Estimated by a model fitted to DFT

compound; symmetry; system; theory; remark; result
MgO; Fm-3m; interstitial phosphorus diffusion, rock-salt, charge +1; estimated HSE06; -; migration barrier 1.53 eV
4H-SiC; -; Ti_Si-Ni_i complex; ML-HSE06; -; Fermi-level-dependent binding energy at mid-gap 0.55 eV
Ga2O3; C2/m; mobile interstitial Pd, q = +1, β-phase; ML-predicted HSE06; -; migration barrier 0.26 eV
Hf0.5Zr0.5O2 in hafnia's polar orthorhombic form, with Hf and Zr in alternate (001) planes; -; interstitial H beside C replacing a Hf atom; ML-estimated HSE06; -; equilibrium binding energy at the conduction band's bottom 1.35 eV
θ-Al2O3; C2/m; nickel interstitial beside silicon in place of one aluminum atom; ML-HSE06; -; charge-conserving binding energy for Si_Al(+1) + Ni_i(+1) → Si_Al–Ni_i(+2) -0.51 eV
wurtzite ZnO; -; Fe_Zn-Si_Zn pair; ML-estimated HSE06; shallow levels aren't counted; ε(+3/+2) above the valence band maximum 0.82 eV
rutile SnO2; P42/mnm; Na substituting for Sn immediately neighbouring an extra Co atom between lattice sites; surrogate HSE06; shallow levels aren't counted; transition level above valence band (+2/+1) 0.11 eV
sphalerite (ZnS); -; single F atom replacing S as a nearest neighbour of Hf occupying one Zn site; ML-estimated HSE06; -; binding energy for all-neutral constituents 1.57 eV
diamond (C); -; complex of interstitial Cu and an extra, interstitial H atom; ML-estimated HSE06; shallow levels aren't counted; +2/+1 level relative to the VBM 0.15 eV
zinc-blende GaAs; -; V_As defect with substitutional Y on the Ga site as its nearest neighbour; ML-predicted HSE06; -; association energy for Y_Ga(0) + v_As(-1) + e⁻ → Y_Ga–v_As(-2) 0.86 eV
rutile TiO2; -; B substituting for Ti paired with a Ca atom occupying a Ti site; surrogate HSE06; -; stabilization energy of the pair in B_Ti(-1) + Ca_Ti(0) → B_Ti–Ca_Ti(-1) 1.1 eV
polar orthorhombic HfO2; -; Ag_int, q = +2; ML-estimated HSE06; -; migration barrier 1.76 eV
cubic BN; -; complex of a calcium atom occupying a boron site and an O_i interstitial; ML-HSE06; -; pair binding energy at total charge 0 1.38 eV
2H-AlN; -; substitutional Se on the N sublattice beside Ge in place of one Al atom; surrogate HSE06; -; binding energy with the Fermi level at mid-gap -0.58 eV
hafnon, HfSiO4; -; S on O's site next to Zn on Hf's site; surrogate HSE06; -; E_B (neutral) 3.97 eV
germanium; -; Cu(i) with charge +2; estimated HSE06; -; energy barrier for diffusion (excluding formation) 0.19 eV